Read every value below as a machine-learned estimate of what the stated method would give, not as a calculation or measurement. Some random noise has been added.

With the ML-estimated HSE06 functional, the binding energy (neutral pair relative to its separate neutral parts, positive if bound) for α-Al2O3 with the Sc-on-Al substitution sitting right next to an extra Zn atom between lattice sites works out to about 0.96 eV.
The ML-estimated HSE06 functional places the defect-defect binding energy for Re substituting for Hf and substitutional Se on the O site on neighbouring sites in polar orthorhombic HfO2 (remark: all defects neutral) at 1.9 eV.
For an interstitial F atom immediately neighbouring C at a site normally held by O in fluorite CeO2, the pair binding energy (energy of the isolated neutral defects minus that of the neutral pair) at the ML-estimated HSE06 level of theory is 0.9 eV.
As for C substituting for Be and the H-on-O substitution on neighbouring sites in BeO (P63mc), the pair binding strength (energy by which the neutral pair lies below its separate neutral constituents) with ML-estimated HSE06 comes out at about 2.7 eV.
Within ML-estimated HSE06, the binding energy (cost of moving the two defects far apart, all species neutral) for quartz-type GeO2 with substitutional La on the Ge site sitting right next to the Ge vacancy comes to about 3.8 eV.
The ML-estimated HSE06 defect-pair binding energy (all species neutral, positive for attraction) for a single Cl interstitial paired with an extra Cl atom between lattice sites at nearest-neighbour distance in GeO2 (P42/mnm) is 1.3 eV.
Note on the Li interstitial with the B_i defect as its nearest neighbour in SnO2 (remark: all defects neutral): pair binding energy with ML-estimated HSE06 is 0.13 eV.
We report the ML-estimated HSE06 pair binding energy for Hf0.5Zr0.5O2 in hafnia's polar orthorhombic form, with Hf and Zr in alternate (001) planes with the C-on-Zr substitution sitting right next to the Zn_Zr substitutional defect (remark: all defects neutral) as -0.1 eV.
What does ML-estimated HSE06 give for the association energy (energy released on pairing, with all species neutral) of zinc-blende ZnSe with Pt on the Zn sublattice sitting right next to substitutional Cu on the Zn site? 1.9 eV.
Note that the ML-estimated HSE06 association energy (energy released on pairing, with all species neutral) for the Cu_i defect and one Pt atom in place of a host Zn atom on neighbouring sites in ZnO (P63mc) is 2.5 eV.
ML-estimated HSE06 | a complex of a single Bi atom replacing S and the F adatom at nearest-neighbour separation in monolayer WS2 | defect-pair binding energy (all species neutral, positive for attraction) | 1.6 eV
